Q: What does ML-r2SCAN+rVV10 give for Os(0001) on Ti-ended Ti5Si3(0001) (Mn5Si3 structure) (remark: this method failed a lab check)?
A: The interfacial cleavage energy is 4.56 J/m^2.

Task: estimate the ML-r2SCAN result for SiGe (100) with a Sm overlayer.
Answer: interface energy -2.38 J/m^2

Q: What does ML-r2SCAN give for In₂Mg₆N(311) surface [Fm3̄m]?
A: The work function φ is 3.69 eV.

Q: What does ML-r2SCAN+rVV10 give for amorphous In48Zn32Ga20 oxide (remark: a learned potential made the glass)?
A: The formation energy is -1.76 eV atom⁻¹.

Task: estimate the ML-r2SCAN result for RuTi₂V₃YZr₂ [C2/m].
Answer: modulus of rigidity 41.4 GPa

Q: What does ML-r2SCAN give for CsHf₄O₁₆Pa₃ [P4̄2m]?
A: The bulk modulus is 137 GPa.

Q: What does ML-r2SCAN give for CuDyGa₃Ni₄ [C2/m]?
A: The modulus of rigidity is 55 GPa.

Q: What does ML-r2SCAN give for Ba₂O₃Pb [P2₁3]?
A: The ion-clamped dielectric constant is 4.27.

Task: estimate the ML-r2SCAN with HSE06 band edges result for Si on P's site in CdP2 [Pna21] (in the growth that favours it most) (remark: further charges may be stable).
Answer: defect formation enthalpy with the Fermi energy at midgap 1.14 eV

Q: What does ML-r2SCANh give for O₁₅Pb₅Ti₃Zr₂ [Pmm2]?
A: The ion-clamped dielectric constant is 5.58.

Task: estimate the ML-r2SCAN result for H₈MgNa₆ [Fm3̄m].
Answer: hole mass 2.53 m₀

Task: estimate the ML-r2SCAN+U result for Cr and Mg on each other's sites in MgCr2(VO4)2 [P1] (charge: 0).
Answer: antisite pair formation energy (nearby sites) 0.41 eV